# Neural-network predictions

With ML-r²SCAN, we obtain for orthorhombic SnGd<sub>2</sub>B<sub>2</sub>O<sub>8</sub> (Pbcn) a maximum phonon frequency of 1203 cm^-1.

Calculations on tetragonal NbO<sub>5</sub>P with ML-r²SCAN yield a maximum phonon frequency of 1240 cm^-1.

With ML-r²SCAN+rVV10, we obtain for orthorhombic Mn<sub>3</sub>CaS<sub>4</sub> (manganese calcium sulfide) (Amm2) a maximum phonon frequency of 357 cm^-1.

With ML-r²SCAN+rVV10, we obtain for orthorhombic ScPoI (Pmmn) a maximum phonon frequency of 259 cm^-1.